Estimated by a model fitted to DFT

When Ca on Y's site next to interstitial Na in cubic Y2O3 in Ia-3 is calculated with estimated HSE06 (remark: shallow levels aren't counted), the thermodynamic +1/0 level above the valence band is 0.37 eV. We ran ML-estimated HSE06 on Nb on Hf's site next to W on Si's site in hafnon, HfSiO4 and found that its association energy for Nb_Hf(0) + W_Si(+1) → Nb_Hf–W_Si(+1) is 0.55 eV. When Ca on the Ga site next to a K atom at an interstitial site in β-Ga2O3 is calculated with ML-HSE06, the pair binding energy at total charge +1 is 0.34 eV. We ran ML-estimated r2SCAN on the +1 state of F on As moving with a neighbouring V_As in zinc-blende GaAs and found that its migration energy is 2.52 eV. When the nearest-neighbour pair of a single Br atom replacing O and a single Hf vacancy in monoclinic HfO2 is calculated with ML-predicted HSE06 (remark: shallow levels aren't counted), the thermodynamic -1/-3 level above the valence band is 2.42 eV. We ran ML-predicted HSE06 on the nearest-neighbour pair of Sb on the C sublattice and a single Co interstitial in 4H-SiC and found that its pair binding energy (Sb_C(+1) + Co_i(0) → Sb_C–Co_i(+1)) is 0.17 eV. When Ta in interstitial configuration with charge +2 in InGaZnO4 (ordered crystalline) is calculated with ML-predicted r2SCAN, the kinetic barrier to long-range diffusion is 1.1 eV. When interstitial C next to interstitial H in MgO in Fm-3m is calculated with ML-estimated HSE06, the binding energy when E_F lies at the conduction band's bottom is 0.07 eV. We ran ML-estimated HSE06 on La on Al's site next to Ta on Al's site in alpha-Al2O3 in R-3c and found that its binding energy (positive if they attract) (La_Al(0) + Ta_Al(+1) → La_Al–Ta_Al(+1)) is 0.36 eV. We ran ML-HSE06 on Au on Si's site next to Au on Si's site in silicon and found that its complex binding energy for total charge 0 is 1.57 eV. When a complex of Fe substituting for Hf and Y substituting for Hf in HfZrO4 in Pc (an ordered alloy) is calculated with surrogate HSE06, the energy lowering upon pairing, Fe_Hf(-3) + Y_Hf(-1) → Fe_Hf–Y_Hf(-4) is -0.36 eV. When a nearest-neighbor pair of nickel in place of one gallium atom and molybdenum in place of one gallium atom in hexagonal GaN is calculated with ML-predicted HSE06, the binding energy (positive if they attract) (Mo_Ga(+2) + Ni_Ga(0) → Mo_Ga–Ni_Ga(+2)) is 1.02 eV.